Crystal  Symmetry  Functional  Heat of formation [eV atom⁻¹]
Au$_3$Nb$_2$Pd$_4$  C2/m, No. 12  ML-r²SCAN  -0.30